Values estimated by a neural network for possibly hypothetical materials

Within ML-r2SCAN+rVV10, RbBaAs (rubidium barium arsenide) in Pnma is found to have a hole effective mass of 1.49 m_0.
Within ML-r2SCAN, SrCa3Zn2O6 (strontium calcium zinc oxide) in P4/nmm is found to have a hole effective mass of 1.17 m_0.
Sc3U6VCr2Au6O20 in R-3m was studied in ML-r2SCAN+U, where its hole effective mass equals 5.7 m_0.
ZrMo3Te6I2 in Cmcm was studied in ML-r2SCAN+rVV10, where its hole effective mass equals 1.32 m_0.
CuRh2O4 (copper rhodium oxide) in Pnma was studied in ML-r2SCAN, where its hole effective mass equals 5.0 m_0.
Within ML-r2SCAN+rVV10, CdBeSe2 (cadmium beryllium selenide) in Cc is found to have a hole effective mass of 0.69 m_0.
Within ML-r2SCAN, Ra2SrGa2S6 in I4/mmm is found to have a hole effective mass of 1.04 m_0.
Hg2Cu2ThTe5 (mercury copper thorium telluride) in C2/m was studied in ML-r2SCAN+rVV10, where its hole effective mass equals 0.48 m_0.